amorphous Si68B23Pd9 oxynitride with 40% N by ML-r2SCAN with HSE06's shift (remark: a learned potential made the glass; this method failed a lab check) => estimated Tauc gap 4.05 eV
AgFe3H6Mo2O14 (P2_1), calculated at 300 K by ML-r2SCAN+U => κ_L (isotopically pure) 1.50 W/(m·K)
As4Ba3OTe8Y16 (C2/m) by ML-r2SCAN+rVV10 => free-carrier plasma frequency 1.88 eV
monolayer MoTe2 on CoSi2(111) by ML-r2SCAN+rVV10 with HSE06 band edges (remark: this method failed a lab check) => n-type Schottky barrier 1.08 eV
Pd(111)/ML GaTe by ML-r2SCAN+rVV10 => unrelaxed separation energy per unit area 1.44 J m⁻²
amorphous HfO2 on InAs by ML-r2SCAN with hybrid band edges (remark: a learned potential made the glass; this method failed a lab check) => electron barrier height 3.40 eV
Bi(0001)/ML BiOBr by ML-r2SCAN+rVV10 with HSE06 band edges (remark: this method failed a lab check) => n-type Schottky barrier -0.30 eV
Br4Cl16LiNa3Pa4 (P-1) by ML-r2SCAN+rVV10 => formation enthalpy -2.11 eV/atom
Sb on a c-BN(110) substrate by ML-r2SCAN meta-GGA => interfacial energy 3.42 J m⁻²
amorphous Hf40Zr38Si22 oxide by ML-r2SCAN+rVV10 (remark: a learned potential made the glass) => density ρ 6.34 g/cm³
(190)-oriented Gd2Mg2O5 surface (Cmcm) by ML-r2SCAN meta-GGA => E_surf 1.16 J m⁻²
Ga2SiO5 (C2/c) by ML-HSE06 with spin-orbit coupling where it matters, averaged at 300 K, over all directions => HSE06 mean hole effective mass m_h* 3.21 mₑ